Estimates for ideal, clean interfaces

At the estimated r2SCAN+rVV10 level, NiAl(110)/Ta-terminated TaN(10−11) (tungsten carbide structure) (remark: this method has passed no lab check, and failed one on pairs that react) shows a W_sep of 3.65 J/m2. At the estimated r2SCAN+rVV10 level, trigonal GeO2(10-10)/TiO2(101) [I4_1/amd] shows a W_sep of 2.06 J/m2. According to estimated r2SCAN+rVV10, Fm-3m AgBr(100) on Pm-3m BaZrO3(110) has a W_sep of 0.67 J/m2. At the estimated r2SCAN+rVV10 level, AlB2-type YSi2(10-11)/Ca3VN3(001) (remark: this method failed a lab check: work of separation) shows a W_sep of 1.42 J/m2. According to estimated r2SCAN+rVV10, Ti(10-11)/Cs(110) has a W_sep of 0.78 J/m2. At the estimated r2SCAN+rVV10 level, CaAg(001)/LuPd(110) shows a W_sep of 1.77 J/m2. According to estimated r2SCAN+rVV10, Tm(0001)/Cd(10-11) has a W_sep of 2.31 J/m2. At the estimated r2SCAN+rVV10 level, Ta(110)/Y2SiO5(−111) (X2 oxyorthosilicate type) (remark: this method failed a lab check: a work of adhesion's change between two substrates) shows a W_sep of 1.58 J/m2. According to estimated r2SCAN+rVV10, P4/mcc NbTe4(110) on Pnma Ca3SiO(001) (remark: this method failed a lab check: work of separation) has a W_sep of 1.48 J/m2. At the estimated r2SCAN+rVV10 level, Pbcn W2C(111) on P42/mnm IrO2(110) shows a W_sep of 4.06 J/m2. According to estimated r2SCAN+rVV10, Ru(0001)/Si-terminated CoSi(111) (FeSi type) (remark: this method has passed no lab check, and failed one on pairs that react) has a W_sep of 4.35 J/m2. According to estimated r2SCAN+rVV10, P-3m1 Sc2C(0001) on Pm-3m LaSn3(111) has a W_sep of 2.51 J/m2. At the estimated r2SCAN+rVV10 level, Cu3Au(110)/Cu2CdGeTe4(001) (remark: this method failed a lab check: work of separation) shows a W_sep of 1.37 J/m2. According to estimated r2SCAN+rVV10, Y2Ge2O7(100)/Ge(111) has a W_sep of 1.29 J/m2. According to estimated r2SCAN+rVV10, Bi2Ru2O7(100)/RuO2(110) has a W_sep of 1.58 J/m2. At the estimated r2SCAN+rVV10 level, Pm-3m Ni3Ge(100) on I4/mmm Sr2ZnN2(001) (remark: this method failed a lab check: work of separation) shows a W_sep of 1.79 J/m2.